Learned estimates of DFT results for real and hypothetical materials:

Within ML-r2SCAN, orthorhombic Y2Zn3InSn4 in Cmc2_1, No. 36 is found to have a solar absorptance α_s (opaque) of 33.7 %.

Within ML-r2SCAN, monoclinic Sr2Zr5 in C2/m, No. 12 is found to have a solar absorptance α_s (opaque) of 40.1 %.